A fitted model's guesses for known or invented materials (not first-principles results):

| Compound | Symmetry | Case | Theory | Remark | Result |
|---|---|---|---|---|---|
| SnMgO3 | #148 | point defect Sb(Sn) | an ML model of the study of a defect (r²SCAN, against HSE06's band edges, with one trapped carrier's self-interaction removed) | further charges may be stable | energy of formation of the defect with the Fermi energy at the gap centre, in the growth limit that favours it -1.1 eV |
| Si4C4O | #164 | (11-20) surface plane | ML-r²SCAN | - | surface energy 2.9 J m-2 |